Estimated by a model fitted to DFT

4H-SiC, Cl on C's site next to N on Si's site by surrogate HSE06 => binding energy with the Fermi level at mid-gap 2.89 eV
HfZrO4 (Pc), Mg on Zr's site next to a vacancy of O, an ordered alloy by ML-estimated HSE06 => binding energy when E_F lies at mid-gap 1.44 eV
wurtzite ZnO, Ge_Zn-Ge_Zn pair by ML-predicted HSE06 (remark: shallow levels aren't counted) => ε(+4/+2) measured down from the conduction band edge 1.14 eV
Cu2O (Pn-3m), nearest-neighbour configuration of the N_i defect and the Li interstitial by surrogate HSE06 => complex binding energy for total charge +1 0.51 eV
crystalline InGaZnO4, with Ga and Zn ordered in rows, Hf_In-S_O complex by surrogate HSE06 => binding energy (positive if they attract) (Hf_In(+1) + S_O(0) → Hf_In–S_O(+1)) -0.15 eV
α-Ge, complex of substitutional In on the Ge sublattice and a Be atom at an interstitial site by ML-estimated HSE06 => binding energy (Fermi level at mid-gap) 0.86 eV
wurtzite AlN (P63mc), In_Al-S_N complex by estimated HSE06 => Fermi-level-dependent binding energy at mid-gap -0.08 eV
Si-I, Mg replacing a Si atom paired with interstitial Si by ML-HSE06 => binding energy associated with Mg_Si(-1) + Si_i(+2) → Mg_Si–Si_i(+1) 3.33 eV
monoclinic HfO2, one F atom in an interstitial position adjacent to Be at an interstitial site by estimated HSE06 => binding energy of the -1 complex 0.34 eV
rhombohedral LaAlO3, Ta_Al substitutional defect adjacent to the Ta-on-La substitution by surrogate HSE06 => neutral-state association energy 0.99 eV
orthorhombic Si2N2O, Ti at a Si site next to interstitial H by ML-estimated HSE06 (remark: shallow levels aren't counted) => transition level for +1/0 relative to the VBM 3.27 eV
Sc2O3 (Ia-3), Cu interstitial in charge state 0, bixbyite by ML-HSE06 => hopping barrier for long-range diffusion 0.91 eV
monoclinic ZrO2, extra Li atom between lattice sites and one O atom in an interstitial position side by side by ML-estimated HSE06 (remark: shallow levels aren't counted) => transition level below conduction band (+1/-1) 3.06 eV
C (Fd-3m), vacancy-mediated Fe diffusion, diamond-cubic, on C's site, paired with a vacancy of C, charge +1 by ML-estimated HSE06 => hopping barrier for long-range diffusion 8.05 eV
zinc-blende ZnSe, complex of the O_i defect and Ti occupying one Zn site at nearest-neighbour separation by estimated HSE06 => energy lowering upon pairing, Ti_Zn(+2) + O_i(0) → Ti_Zn–O_i(+2) 0.3 eV
α-quartz SiO2, nearest-neighbor pair of a fluorine interstitial and barium substituting for silicon by surrogate HSE06 => energy gain upon Ba_Si(+1) + F_i(0) → Ba_Si–F_i(+1) 2.83 eV
ZnTe (F-43m), Mg migration by the vacancy mechanism, zinc-blende, on Zn's site, paired with a vacancy of Zn, charge -2 by estimated r2SCAN => energy barrier for diffusion (excluding formation) 1.25 eV
zinc-blende GaAs (F-43m), W on the Ga site beside As at a Ga site by ML-estimated HSE06 (remark: shallow levels aren't counted) => ε(+3/+2) referenced to the valence band edge 0.17 eV
β-Ga2O3, P on O's site next to interstitial Li by ML-predicted HSE06 (remark: shallow levels aren't counted) => transition level below conduction band (+6/+4) 3.14 eV
Y2O3 (Ia-3), W migration by the interstitial mechanism, bixbyite, charge 0 by ML-r2SCAN => long-range migration barrier 2.04 eV
2H-WS2 (P63/mmc), Si at a site normally held by S as a nearest neighbour of one Cl atom in place of a host S atom by estimated HSE06 => binding energy (attraction positive) for Cl_S(+1) + Si_S(0) → Cl_S–Si_S(+1) 0.19 eV
rutile TiO2, O_i defect and a single Si atom replacing O on neighbouring sites by estimated HSE06 => energy released by the reaction Si_O(0) + O_i(-2) → Si_O–O_i(-2) 0.77 eV
bixbyite In2O3, W on the In sublattice directly beside a single W atom replacing In by ML-HSE06 (remark: shallow levels aren't counted) => transition level above valence band (+6/+5) 1.84 eV
sapphire (Al2O3), Li_Al substitutional defect next to substitutional C on the O site by surrogate HSE06 (remark: shallow levels aren't counted) => ε(+1/0) above the valence band maximum 3.27 eV
ZnS (F-43m), Co interstitial with charge +3, zinc-blende by ML-estimated HSE06 => rate-limiting migration barrier 1.14 eV
wurtzite GaN, Cu occupying one Ga site in the first coordination shell of a single Cu atom replacing Ga by ML-estimated HSE06 (remark: shallow levels aren't counted) => E_C − ε(-2/-3) 0.96 eV
beta-Si3N4, Be on Si's site next to Mg on Si's site by ML-predicted HSE06 (remark: shallow levels aren't counted) => -2/-3 ionization level above the VBM 2.18 eV
GaSb (F-43m), vacancy-assisted W on Ga sites (with V_Ga) with charge -2, zinc-blende by estimated r2SCAN => migration enthalpy 2 eV
2H-MoS2, one Re atom in place of a host Mo atom next to Cl at an interstitial site by ML-predicted HSE06 (remark: shallow levels aren't counted) => ε(+2/+1) referenced to the valence band edge 0.35 eV
hafnon (HfSiO4), Cd_Si-Ta_Hf complex by ML-estimated HSE06 => complex binding energy, Cd_Si(0) + Ta_Hf(+1) → Cd_Si–Ta_Hf(+1) 0.49 eV
cubic BN, nearest-neighbor pair of an extra, interstitial iron atom and a Cr_i interstitial by ML-HSE06 => fixed-charge binding energy (q = +2) 0.15 eV
cubic BAs, nearest-neighbour pair of Si at a site normally held by As and substitutional F on the As site by ML-predicted HSE06 => binding energy (positive if they attract) (F_As(0) + Si_As(-1) → F_As–Si_As(-1)) 0.38 eV